Neural-network predictions for real and hypothetical materials (not calculations):

ML-GW (G0W0 from r2SCAN) run on rhombohedral NaSbSe2 (R-3, no. 148) finished: estimated electronic band gap = 2.1 eV
ML-r2SCAN+rVV10 run on glassy Sn14C54O19H13 (at.%, density 2.124 g/cm³) (remark: a learned potential made the glass) finished: formation energy E_f = -0.3 eV/atom
ML-r2SCAN run on orthorhombic AgY3Sr3N4O6 (Pbcm, no. 57) (remark: without LO-TO splitting) finished: ω_max(Γ) = 1285 cm-1
ML-r2SCAN run on YZn12/cadmium sulfide (10-10) contact finished: interface energy = 0.2 J/m2
ML-r2SCAN run on a-HfSiO4 with an Al3Sr overlayer (remark: a learned potential made the glass) finished: rigid work of separation = 1.6 J/m2
ML-r2SCAN run on a-SiO2 with a Ti3W overlayer (remark: a learned potential made the glass) finished: rigid work of separation = 3.2 J/m2
ML-r2SCAN run on glassy Nb0.59Si0.41O1.91N0.26 (remark: a learned potential made the glass) finished: ε(0) = 13
ML-RPBE run on PdTi8As4Au8 (P3m1), (0001) surface finished: RPBE E_ad(CH3) = 1.1 eV
ML-r2SCAN run on IrTl on amorphous ZrO2 (remark: a learned potential made the glass; this method failed a lab check) finished: effective work function (EWF) = 4.1 eV
ML-HSE06 run on CdHf4N6 (C2/m) finished: static relative permittivity = 41
ML-r2SCAN+rVV10 with HSE06 band edges run on hafnium nitride (100) on palladium disulfide (001) (remark: this method failed a lab check) finished: n-type barrier height = 0.4 eV
ML-r2SCAN+rVV10 run on antimony telluride (0001) on Ag2ZnSiS4(010) (remark: this method failed a lab check) finished: ideal work of separation = 0.3 J/m2
ML-r2SCAN run on orthorhombic gallium aluminum nitride (GaAlN2) (Pmc21, no. 26), Al–Ga antisite pair, charge: 0 finished: energy cost of swapping two nearby atoms = 0.0 eV
ML-r2SCAN run on orthorhombic lithium lead sulfide (LiPb2S3) (Immm, no. 71), (011) surface plane finished: work function = 5.0 eV
ML-r2SCAN run on Pr3O4Cl (P-3) finished: static relative permittivity = 15
ML-r2SCAN run on orthorhombic LiO2 (lithium superoxide) (Cccm, no. 66) (remark: without LO-TO splitting) finished: ω_max(Γ) = 1253 cm-1
ML-r2SCAN run on a-HfO2 with a crystalline NbTaN2 overlayer, with 7 O/nm² at the interface (remark: a learned potential made the glass) finished: rigid work of separation = 4.4 J/m2
ML-r2SCAN+rVV10 with HSE06 band edges run on film of RbSmS2(0001) on zinc rhodium oxide (100) (remark: 4f levels left out) finished: valence band step from ZnRh2O4 to RbSmS2 = 0.8 eV
ML-r2SCAN and HSE06 run on tetragonal CaRb2P4O12 (I-4, no. 82) finished: static relative permittivity = 6.2
ML-HSE06 run on BaSe (F-43m), Se vacancy (remark: further charges may be stable) finished: (+/0) CTL above the VBM = 2.6 eV
ML-HSE06 run on C15 Pt2Pu finished: estimated electronic band gap = 0.0 eV
ML-r2SCAN+rVV10 run on 2L-LuOF (remark: this method failed a lab check) finished: W_sep = 0.45 J/m2
ML-r2SCAN run on stack with a mixed oxide of tantalum (75%) and polonium (25%) between amorphous SiO2 and amorphous HfO2 (remark: a learned potential made the glass; this method failed a lab check; the HfO2 is largely crystalline) finished: ΔV_T = -0.67 V
ML-HSE06 run on orthorhombic strontium zinc aluminum sulfide (SrZnAl2S5) (Pna21, no. 33), (100) surface plane, from the bulk band edges finished: IP = 6.6 eV